A dilute Cu dopant in hexagonal Ti in P63/mmc, hexagonal was studied in ML-r2SCAN, where its dissolution energy from the elemental solute equals 0.38 eV.